Machine-learning estimates, not calculations

compound & system & method & remark & (-2/-3) level measured from the valence band maximum [eV] \\
\hline
polar orthorhombic HfO2 & B substituting for Hf and a vacant O site side by side & surrogate HSE06 & shallow levels aren't counted & 5.29 \\